# Properties predicted by machine learning (not calculations)

We ran ML-r2SCAN+rVV10 on the neutral V<sub>F</sub> defect in PH<sub>7</sub>C<sub>6</sub>F<sub>4</sub> (P2/m) (F-rich) and found that its E<sub>f</sub> is 4.6 eV.